At the ML-HSE06 level, rhombohedral Bi6TeO12 (No. 148) shows an estimated direct band gap with SOC of 3.5 eV. At the ML-HSE06 level, Cs2CeI2Cl4 (I4/mmm) shows an estimated direct band gap with SOC of 2.1 eV. At the ML-HSE06 level, monoclinic SnPt2Cs2S4 (No. 5) shows an estimated direct band gap with SOC of 2.3 eV. According to ML-HSE06, trigonal V5Rb3O14 (No. 157) has an estimated direct band gap with SOC of 3.4 eV. At the ML-r²SCAN level, orthorhombic Pb2Pd3P4O14 (No. 74) shows an estimated direct band gap with SOC of 1.2 eV. According to ML-HSE06, hexagonal Ga2Bi2Ag2S3Br8 (No. 190) has an estimated direct band gap with SOC of 2.0 eV. At the ML-HSE06 level, trigonal MgCeBr6 (No. 162) shows an estimated direct band gap with SOC of 2.2 eV. According to ML-r2SCAN+rVV10, monoclinic Cu2CsIAt2 (No. 11) has an estimated direct band gap with SOC of 1.6 eV. According to ML-HSE06, orthorhombic MgBi2S4 (No. 62) has an estimated direct band gap with SOC of 1.7 eV. At the ML-r2SCAN+rVV10 level, cubic Ca20As6P4S5 (No. 227) shows an estimated direct band gap with SOC of 1.4 eV. According to ML-HSE06, monoclinic BiAg5Ba2S6 (No. 12) has an estimated direct band gap with SOC of 1.8 eV. At the ML-r²SCAN level, trigonal V2BiCs3O8 (No. 164) shows an estimated direct band gap with SOC of 3.4 eV. At the ML-r2SCAN+rVV10 level, Sr8SeS3I8 (P-1) shows an estimated direct band gap with SOC of 3.4 eV. At the ML-HSE06 level, cubic Sc2GeTe4 (No. 227) shows an estimated direct band gap with SOC of 0.8 eV. According to ML-HSE06, cubic TcTeSe (No. 216) has an estimated direct band gap with SOC of 0.6 eV. At the ML-HSE06 level, orthorhombic AuYBaSeS2 (No. 63) shows an estimated direct band gap with SOC of 2.3 eV. According to ML-HSE06, orthorhombic Rb2UO9P2 (No. 33) has an estimated direct band gap with SOC of 4.1 eV. At the ML-HSE06 level, monoclinic SbSeAt (No. 8) shows an estimated direct band gap with SOC of 0.8 eV. At the ML-HSE06 level, orthorhombic La3SbS4Se3 (No. 38) shows an estimated direct band gap with SOC of 2.2 eV. According to ML-HSE06, AlNb3(PO4)6 (P1) has an estimated direct band gap with SOC of 4.6 eV. At the ML-HSE06 level, tetragonal AcCd2CsF8 (No. 119) shows an estimated direct band gap with SOC of 6.2 eV. According to ML-HSE06, monoclinic ordered Ba0.5Ca0.5GePdS2O2 (No. 13) has an estimated direct band gap with SOC of 2.5 eV. According to ML-HSE06, CsRb2Ba2F7 (C2/m) has an estimated direct band gap with SOC of 7.4 eV. At the ML-r2SCAN+rVV10 level, triclinic CsAsCl14 (No. 1) shows an estimated direct band gap with SOC of 2.1 eV. At the ML-HSE06 level, tetragonal BiCuBa2O6 (No. 139) shows an estimated direct band gap with SOC of 1.2 eV. According to ML-GW (G0W0@r2SCAN), tetragonal Ba3SeSO (No. 99) has an estimated direct band gap with SOC of 3.5 eV. According to ML-HSE06, tetragonal Hg2PbRaF8 (No. 119) has an estimated direct band gap with SOC of 4.4 eV. According to ML-r2SCAN+rVV10, triclinic HgRb7CsBr10F7 (No. 1) has an estimated direct band gap with SOC of 1.2 eV. According to ML-HSE06, triclinic CsS3 (No. 2) has an estimated direct band gap with SOC of 2.5 eV. At the ML-HSE06 level, orthorhombic Al2InSb3 (No. 44) shows an estimated direct band gap with SOC of 1.4 eV. At the ML-HSE06 level, BaThN2 (P63/mmc) shows an estimated direct band gap with SOC of 1.1 eV. At the ML-r²SCAN level, monoclinic GaBeF5 (No. 15) shows an estimated direct band gap with SOC of 7.0 eV.